We used a machine-learned model to estimate what the named method would give for every value below; these are not calculations or measurements. Some random noise has been added.

Surrogate HSE binding energy (positive if they attract) (between neutral defects) for Sb incorporated on the Zn sublattice next to the Cu interstitial in O1 Zn1: 0.63 eV.
Q: What is the surrogate HSE interstitial trapping energy for one Co atom in an interstitial position held at a vacancy decorated with three Sn on adjacent substitutional sites in diamond-cubic Ge (Fd3̄m, #227) (remark: all defects neutral)? A: 2.3 eV.
Checked the surrogate r²SCAN+rVV10 relaxed interfacial work of separation for a film of Pt (111) on delafossite-type PdCoO2 (01-12) with 0.87 ML of Mn at the interface (remark: this method has passed no lab check, and failed one on pairs that react) and got 3.38 J m⁻².
Applied to the Co (0001)/lithiophosphate-type Li3PO4 (110) interface after the addition of C at 0.25 monolayer coverage (remark: not checked against measurements), surrogate r²SCAN gives the relaxed adhesion energy (work per area to split the interface, minimized over which surface keeps the impurity) as 0.30 J m⁻².
When Al on Ge's site next to Re on Ge's site in diamond-cubic Ge (Fd-3m) is treated with surrogate HSE, the binding energy (positive if they attract) (between neutral defects) is 0.22 eV.
With surrogate r²SCAN, the energy of segregation (dopant at the optimal interface site minus dopant in the semiconductor) for the S_i defect at the plane of contact between a-Ga2O3 and Ge (001) (remark: an idealized interface; a learned potential made the glass) is -2.3 eV.
As for Be on Ge's site next to interstitial Fe in diamond-cubic Ge (Fd-3m), the pairing energy (neutral defects, positive means attraction) with surrogate HSE comes out at 1.8 eV.
